1. amorphous SiO2/HfO2 stack with an oxide layer whose cations are 75% niobium and 25% beryllium: ML-r2SCAN (remark: a learned potential made the glass; this method failed a lab check; the HfO2 is largely crystalline) threshold shift -0.119 V
2. amorphous SiO2/HfO2 stack with an oxide layer whose cations are 75% strontium and 25% cerium: ML-r2SCAN (remark: a learned potential made the glass; this method failed a lab check; the HfO2 is largely crystalline) threshold shift -0.912 V
3. amorphous SiO2/HfO2 stack with an oxide layer whose cations are 75% phosphorus and 25% beryllium: ML-r2SCAN (remark: a learned potential made the glass; this method failed a lab check; the HfO2 is largely crystalline) threshold shift -0.312 V
4. amorphous SiO2/HfO2 stack with an oxide layer whose cations are 75% indium and 25% yttrium: ML-r2SCAN (remark: a learned potential made the glass; this method failed a lab check; the HfO2 is largely crystalline) threshold shift -0.210 V
5. amorphous SiO2/HfO2 with an oxide layer of 50% Ca and 50% Gd: ML-r2SCAN (remark: a learned potential made the glass; this method failed a lab check; the HfO2 is largely crystalline) threshold shift -0.694 V
6. amorphous SiO2/HfO2 stack with an oxide layer whose cations are 75% vanadium and 25% phosphorus: ML-r2SCAN (remark: a learned potential made the glass; this method failed a lab check; the HfO2 is largely crystalline) threshold shift -0.303 V
7. amorphous SiO2/HfO2 stack with an oxide layer whose cations are 75% bismuth and 25% vanadium: ML-r2SCAN (remark: a learned potential made the glass; this method failed a lab check; the HfO2 is largely crystalline) threshold shift -0.585 V
8. amorphous SiO2/HfO2 stack with an oxide layer whose cations are 75% lead and 25% europium: ML-r2SCAN (remark: a learned potential made the glass; this method failed a lab check; the HfO2 is largely crystalline) threshold shift -0.800 V
9. amorphous SiO2/HfO2 stack with an oxide layer whose cations are 75% lanthanum and 25% cerium: ML-r2SCAN (remark: a learned potential made the glass; this method failed a lab check; the HfO2 is largely crystalline) threshold shift -0.578 V
10. amorphous SiO2/HfO2 stack with an oxide layer whose cations are 75% europium and 25% polonium: ML-r2SCAN (remark: a learned potential made the glass; this method failed a lab check; the HfO2 is largely crystalline) threshold shift -0.708 V
11. amorphous SiO2/HfO2 stack with an oxide layer whose cations are 75% zirconium and 25% molybdenum: ML-r2SCAN (remark: a learned potential made the glass; this method failed a lab check; the HfO2 is largely crystalline) threshold shift -0.143 V
12. amorphous SiO2/HfO2 stack with an oxide layer whose cations are 50% niobium and 50% radium: ML-r2SCAN (remark: a learned potential made the glass; this method failed a lab check; the HfO2 is largely crystalline) threshold shift -0.772 V
13. amorphous SiO2/HfO2 stack with an oxide layer whose cations are 75% calcium and 25% gadolinium: ML-r2SCAN (remark: a learned potential made the glass; this method failed a lab check; the HfO2 is largely crystalline) threshold shift -0.781 V
14. amorphous SiO2/HfO2 stack with an oxide layer whose cations are 75% yttrium and 25% gadolinium: ML-r2SCAN (remark: a learned potential made the glass; this method failed a lab check; the HfO2 is largely crystalline) threshold shift -0.410 V
15. amorphous SiO2/HfO2 stack with an oxide layer whose cations are 50% polonium and 50% neodymium: ML-r2SCAN (remark: a learned potential made the glass; this method failed a lab check; the HfO2 is largely crystalline) threshold shift -0.779 V
16. amorphous SiO2/HfO2 with an oxide layer of 75% Zr and 25% La: ML-r2SCAN (remark: a learned potential made the glass; this method failed a lab check; the HfO2 is largely crystalline) threshold shift -0.257 V